Surrogate-model predictions

formula & theory & work of separation [J/m²] \\
\hline
tetragonal Mo$_3$B$_2$(100) on trigonal Ag$_2$F(01$\bar{1}$1) & surrogate r2SCAN+rVV10 & 2.6 \\
Pm-3m HoMg(100) on I4/mmm In(110) & surrogate r2SCAN+rVV10 & 2.31 \\